Estimates, from a fitted model

Table. ML-estimated Knoop hardness [GPa].
Ni$_{10}$Co$_2$Fe$_2$La$_3$ is 3.94
CuErBaO$_3$ is 5.7
YbGa6 is 3.19
La(Ni2Si)2 is 8.0
SrRhVS3 is 2.74
Hf0.95Zr0.05Ge2 is 5.5
Ti$_{0.35}$Mn$_{2.65}$ (P6$_3$/mmc, #194) is 7.4
RuAg$_3$Ni$_3$Gd$_3$Se$_{11}$ is 2.03
Ti$_{0.9504}$Fe$_{0.0396}$Pd$_{0.08}$S$_2$ is 2.16
Cd$_3$PrLa$_3$P$_6$ is 3.73
Ge$_2$I$_2$O (Cmc2$_1$, #36) is 1.44
SrO$_{0.75}$N$_{2.25}$ (C2/m, #12) is 3.00
Co$_3$Cr$_3$TaSi$_3$ is 10.9
LaSi$_2$Sn$_2$Ru$_2$ is 6.0
MnNi$_{0.02}$B$_{0.98}$ is 19.4
Ti4InC0.9O2.1 is 3.87